Machine-learning estimates, not calculations

film of Sr (10-11) on β-Co (110)
functional: ML-r²SCAN+rVV10
interface separation energy: 2.13 J m⁻²